Properties predicted by machine learning for possibly hypothetical materials (not first-principles results)

When LiAgRhF₆ (P3̄1c) is calculated with ML-r²SCAN, the plasma frequency is 0.94 eV.